# Surrogate-model predictions for real and hypothetical materials (not simulated directly)

When the (0001) surface plane of hexagonal PbSnSe2O6 in P63/m is calculated with ML-r2SCAN, the ionization energy is 5.66 eV. We ran ML-r²SCAN+rVV10 on orthorhombic Cs3KNp4Ag4Se12 in Cmcm and found that its hole mass is 1.98 m_e. When the AlAs0.1875P0.1875Sb0.625/GaAs0.3125Sb0.6875 heterojunction, strained to Al0.75Ga0.25Sb (001) is calculated with ML-HSE06 + SOC (remark: this method failed a lab check), the hole barrier from the first layer into the second is -0.50 eV. When orthorhombic AlSc3Be4Ge4 in Fmm2 is calculated with ML-r2SCAN, the phonon-limited resistivity at 300 K is 19.3 μΩ cm. When Te-Ge-Sb-Se glass (32 at.% Ge, 14 at.% Sb and 13 at.% Se, balance Te) is calculated with ML-r²SCAN+rVV10 (remark: a learned potential made the glass), the formation energy is 0.01 eV/atom. When monoclinic Sr2HgGe3(PO4)6 in C2/m is calculated with ML-r2SCAN (remark: without LO-TO splitting), the highest zone-center phonon frequency is 1239 cm-1. We ran ML-r2SCAN on the (11-3) surface plane of monoclinic Ba14Al3Zn15Ga4Cu4 in Cm and found that its work function is 2.57 eV. When the (001) surface plane of tetragonal Li2SeBr6 in I4/m is calculated with ML-r2SCAN, the ionization energy is 7.06 eV. We ran ML-r2SCAN on tetragonal TbMg2P2 in I4/mmm and found that its plasma frequency is 4.05 eV. When the (201) surface plane of cubic Nb6CoGa in Pm-3 is calculated with ML-r2SCAN, the surface energy is 2.39 J/m2. When the (105) surface plane of orthorhombic Sc3SnS2 in Immm is calculated with ML-r2SCAN, the work function is 3.44 eV. We ran ML-r2SCAN on orthorhombic Ca2MgAs2 in Cmc21 (remark: without LO-TO splitting) and found that its highest zone-center phonon frequency is 302 cm-1.